Predictions of a model fitted to DFT for known or invented materials (not calculations):

| Crystal | Space group | Case | Method | Remark | Result |
|---|---|---|---|---|---|
| I-42d AgAlSe2 (101) covered by P63/mmc Ru (10-10) | - | - | ML-r2SCAN+rVV10 with HSE06 band edges | this method failed a lab check | electron barrier 0.94 eV |
| Co1 Hf1 Na1 S3 | #11 | S_i diffusion, path: the easiest | ML-HSE06 on a learned potential's paths | - | migration barrier 0.77 eV |
| glassy bismuth aluminum boron oxynitride (Bi0.84Al0.1B0.06O0.557N0.628) | - | - | ML-r2SCAN with HSE06's shift | a learned potential made the glass; this method failed a lab check | estimated Tauc gap 2.06 eV |
| CdMg4Te5 | I-4 | (120) surface | ML-r2SCAN+rVV10 | - | surface energy 0.46 J/m2 |
| Al15As2Pd2N6 | I4/m | - | ML-r2SCAN | - | plasma frequency 3.05 eV |
| In0.25Ga0.75Sb/Al0.3125Ga0.6875As0.9375Sb0.0625 on InP(001) | - | - | ML-HSE06+SOC | this method failed a lab check | electron barrier from the first layer into the second -0.24 eV |
| glassy SiH (atomic ratio Si:H = 23:77, density 2.686 g/cm³) | - | - | ML-r2SCAN+rVV10 | a learned potential made the glass | Young's modulus 210 GPa |
| Al5 C7 Zr4(10-10) | #194 | - | ML-r2SCAN | - | work function 3.64 eV |
| amorphous Al60Ti27Zr13 oxide | - | - | ML-r2SCAN+rVV10 | a learned potential made the glass | formation energy -3.31 eV/atom |
| non-crystalline Ni0.63B0.25Cu0.12 | - | - | ML-r2SCAN | a learned potential made the glass | density 8.28 g/cm³ |
| Be1 Ca1 Cl5 K1 | #15 | - | ML-r2SCAN+rVV10 | without LO-TO splitting | highest zone-center phonon 561 cm-1 |
| zinc silicate(001) | #12 | - | ML-r2SCAN+rVV10 | - | ionization potential 7.16 eV |
| Mg2 S8 Ti3 V1 | #129 | - | ML-r2SCAN | - | formation energy -1.53 eV/atom |
| Ru4 Te5 Y5 | #85 | - | ML-r2SCAN | - | shear modulus 39.9 GPa |
| C11H13Br2N3Ni | P-1 | - | ML-HSE06 | - | estimated band gap 3.70 eV |
| I-4 Ni3P (100) covered by Fm-3m YSb (100), lattice match 2 | - | - | ML-r2SCAN+rVV10 | this method failed a lab check | work of separation 2.15 J/m² |